Surrogate-model predictions

ML-estimated HSE06 run on HZO (HfZrO₄) (Pc), Be_Zr-C_O complex, an ordered alloy (remark: shallow levels aren't counted) finished: (0/4-) defect level above the top of the valence band = 3.86 eV
ML-HSE06 run on 2H-molybdenum disulphide (P6₃/mmc), Mg_Mo-Oᵢ complex (remark: shallow levels aren't counted) finished: (1-/2-) defect level above the top of the valence band = 0.78 eV
ML-estimated HSE06 run on 2H-WS2 (P63/mmc), Na on W's site next to interstitial H (remark: shallow levels aren't counted) finished: (0/1-) defect level above the top of the valence band = 0.3 eV
ML-HSE06 run on h-boron nitride, Al_B-I_N complex (remark: shallow levels aren't counted) finished: (1+/0) defect level above the top of the valence band = 3.6 eV
surrogate HSE06 run on rhombohedral LAO, Sb_La-V_Al complex (remark: shallow levels aren't counted) finished: (3-/5-) defect level above the top of the valence band = 5.12 eV
estimated HSE06 run on alpha-Al2O3 (R-3c), Fe on Al's site next to La on Al's site (remark: shallow levels aren't counted) finished: (2+/1+) defect level above the top of the valence band = 0.59 eV
ML-HSE06 run on bixbyite yttria, Lu_Y-Sn_Y complex (remark: shallow levels aren't counted) finished: (2-/3-) defect level above the top of the valence band = 5.51 eV
ML-estimated HSE06 run on diamond cubic silicon, Ge_Si-Mnᵢ complex (remark: shallow levels aren't counted) finished: (1+/0) defect level above the top of the valence band = 1 eV
ML-predicted HSE06 run on rutile SnO2 (P42/mnm), Na on Sn's site next to Re on Sn's site (remark: shallow levels aren't counted) finished: (2+/1+) defect level above the top of the valence band = 0.21 eV
ML-HSE06 run on C (Fd-3m), Bi on C's site next to a vacancy of C (remark: shallow levels aren't counted) finished: (1+/0) defect level above the top of the valence band = 1.08 eV
estimated HSE06 run on beta-gallium(III) oxide, F_O-Feᵢ complex (remark: shallow levels aren't counted) finished: (3+/2+) defect level above the top of the valence band = 1.68 eV
ML-predicted HSE06 run on magnesium oxide (MgO) (Fm3̄m), Ga_Mg-Hf_Mg complex (remark: shallow levels aren't counted) finished: (1+/0) defect level above the top of the valence band = 5.68 eV
ML-predicted HSE06 run on m-zirconium dioxide, F_O-P_O complex (remark: shallow levels aren't counted) finished: (6+/4+) defect level above the top of the valence band = 2.09 eV
ML-estimated HSE06 run on monoclinic HfO2 (P21/c), Cu on Hf's site next to Se on O's site (remark: shallow levels aren't counted) finished: (2-/3-) defect level above the top of the valence band = 3.41 eV
ML-HSE06 run on alpha-quartz silica (P3₂21), As_O-Hf_Si complex (remark: shallow levels aren't counted) finished: (2+/1+) defect level above the top of the valence band = 1.59 eV
ML-HSE06 run on zinc-blende InP (F-43m), Cd on In's site next to Li on In's site (remark: shallow levels aren't counted) finished: (1-/2-) defect level above the top of the valence band = 0.52 eV
ML-predicted HSE06 run on 3C-silicon carbide, B_C-Nᵢ complex (remark: shallow levels aren't counted) finished: (2+/1+) defect level above the top of the valence band = 0.94 eV
ML-predicted HSE06 run on cubic scandia (Ia3̄), Si-for-O substitution paired with a vanadium interstitial defect (remark: shallow levels aren't counted) finished: (6+/3+) defect level above the top of the valence band = 2.1 eV
surrogate HSE06 run on zinc-blende ZnS (F4̄3m), Si_Zn-Nᵢ complex (remark: shallow levels aren't counted) finished: (1+/1-) defect level above the top of the valence band = 2.86 eV
surrogate HSE06 run on wurtzite GaN (P63mc), Ge on Ga's site next to interstitial Na (remark: shallow levels aren't counted) finished: (2+/0) defect level above the top of the valence band = 3.14 eV
ML-predicted HSE06 run on wurtzite aluminum nitride, Cd_Al-Si_N complex (remark: shallow levels aren't counted) finished: (1+/0) defect level above the top of the valence band = 2.03 eV
ML-estimated HSE06 run on cubic calcium fluoride, Na_Ca-Ni_Ca complex (remark: shallow levels aren't counted) finished: (0/1-) defect level above the top of the valence band = 1.91 eV
estimated HSE06 run on IGZO (InGaZnO₄) (P2/m), As_In-B_Ga complex, an ordered alloy (remark: shallow levels aren't counted) finished: (2+/0) defect level above the top of the valence band = 2.51 eV
estimated HSE06 run on β-silicon nitride (P6₃/m), In_Si-Zn_Si complex (remark: shallow levels aren't counted) finished: (0/1-) defect level above the top of the valence band = 0.61 eV